ML estimates for known or invented materials (not simulated directly):

melt-quenched amorphous Fe57Hf14Ta7W22; ML-r²SCAN (remark: a learned potential made the glass; the modulus is about 15% above a fully relaxed glass's); elastic modulus: 146 GPa
amorphous Si70Li18B12 oxide; ML-r2SCAN+rVV10 (remark: a learned potential made the glass); elastic modulus: 60 GPa
glassy Ga0.57Sn0.43O1.715; ML-r2SCAN+rVV10 (remark: a learned potential made the glass); elastic modulus: 130 GPa
glassy Al0.66Hf0.29Zr0.05O1.67; ML-r2SCAN+rVV10 (remark: a learned potential made the glass); elastic modulus: 155 GPa
glassy Ge19Sb20Se61; ML-r2SCAN+rVV10 (remark: a learned potential made the glass); elastic modulus: 18 GPa
glassy Si0.85Sr0.11Al0.04O1.87; ML-r2SCAN+rVV10 (remark: a learned potential made the glass); elastic modulus: 65 GPa
glassy S50Sb11Te39; ML-r2SCAN+rVV10 (remark: a learned potential made the glass); elastic modulus: 18 GPa
glassy Ge16S8Sb41Se35; ML-r2SCAN+rVV10 (remark: a learned potential made the glass); elastic modulus: 25 GPa
glassy Ti0.65Si0.35O2; ML-r2SCAN+rVV10 (remark: a learned potential made the glass); elastic modulus: 86 GPa
amorphous Hf57N12C23Fe8 at 2.429 g/cm³; ML-r2SCAN+rVV10 (remark: a learned potential made the glass); elastic modulus: 176 GPa
amorphous Si0.54Mg0.34K0.07Zn0.05O1.51; ML-r2SCAN+rVV10 (remark: a learned potential made the glass); elastic modulus: 76 GPa
amorphous Ta0.79Mg0.21O2.19; ML-r2SCAN+rVV10 (remark: a learned potential made the glass); elastic modulus: 98 GPa